Estimates, from a fitted model

The ML-estimated electron work function of NiB6 is 4.71 eV.